Estimates from a network trained on simulations for real and hypothetical materials (not first-principles results):

[ML-r²SCAN+rVV10] Ir(001)/Sr2TiO4(001) interface (remark: this method failed a lab check): work of interfacial separation per unit area = 1.46 J m⁻²
[ML-r²SCAN+rVV10] Pt(111)/WSi-terminated W5Si3(110) interface (remark: this method failed a lab check): work of interfacial separation per unit area = 5.29 J m⁻²
[ML-r²SCAN+rVV10] Cu3Au(111)/AlF3(01−12) interface (remark: this method failed a lab check): work of interfacial separation per unit area = 0.38 J m⁻²
[ML-r²SCAN+rVV10] Ir(111)/AlF3(10−10) interface (remark: this method failed a lab check): work of interfacial separation per unit area = 0.23 J m⁻²